ML-r²SCAN predicts that amorphous Fe46B54 (remark: a learned potential made the glass; the modulus is about 15% above a fully relaxed glass's) has a Young's modulus of 245 GPa.
ML-r2SCAN+rVV10 gives amorphous scandium barium oxynitride (Sc0.72Ba0.28O1.129N0.154) (remark: a learned potential made the glass) a Young's modulus of 89 GPa.
ML-r2SCAN+rVV10 predicts that amorphous hafnium zirconium oxynitride (Hf0.75Zr0.25O0.839N0.774) (remark: a learned potential made the glass) has a Young's modulus of 162 GPa.
ML-r2SCAN+rVV10 predicts that amorphous Hf0.81Ta0.19Ox (remark: a learned potential made the glass) has a Young's modulus of 142 GPa.
ML-r2SCAN+rVV10 predicts that amorphous tin germanium oxide (Ge/(Sn+Ge) = 0.16) (remark: a learned potential made the glass) has a Young's modulus of 117 GPa.
ML-r2SCAN+rVV10 gives amorphous Si0.65Al0.25B0.1Ox (remark: a learned potential made the glass) a Young's modulus of 69 GPa.
ML-r2SCAN+rVV10 predicts that amorphous B0.47Si0.37P0.16Ox (remark: a learned potential made the glass) has a Young's modulus of 42.5 GPa.
ML-r²SCAN predicts that amorphous P87Nb13 (remark: a learned potential made the glass; the modulus is about 15% above a fully relaxed glass's) has a Young's modulus of 66 GPa.